Estimates, from a fitted model

For each compound: ML-estimated enthalpy of formation [eV/atom]; ML-estimated compression modulus [GPa]
HgSi2Se5 is -0.47 22.6
PrV2 is 0.09 73
AlMoPt2 is -0.62 241
NaH2ClO3 is -0.71 21.2
Al2Te3MoO12 is -1.9 51
Nd0.9Sm0.1CoO2.985 is -2.6 177
ErTl3Br6 is -1.4 16.2
CoSF is -1.3 77
LaCo4Al is -0.25 114
Er5Si3 is -0.8 79
Ni2GeAs is -0.34 139
NaN is -0.09 31.9
Mn7GeO12 is -2.0 174
Sr3GeI2 is -1.4 24.5
DyOF is -4.2 143
Ni2MgAl is -0.42 126
ZrSi3 is -0.56 126
Zr0.08C0.92IN is 0.31 9.3
Li4SiRu2O8 is -2.1 97
YGe2 is -0.66 76
La0.8Mg0.2Ru4Sb12 is -0.34 98
Y4Se3 (space group Cmmm) is -1.7 70
Al6Tb16Si7 is -0.73 74
Ca4Ti2PdO10 is -3.0 136
Ce3P22 is -0.51 51
MoH6 is 0.20 20.5
CuGeSe2 is -0.31 56
Sr0.36Ca0.64MnO3 is -2.6 173
Ho3S4Br is -2.3 58
Ce2S5 is -1.8 65
Hg3PBrO4 is -1.3 58
Co2S3 is -0.53 104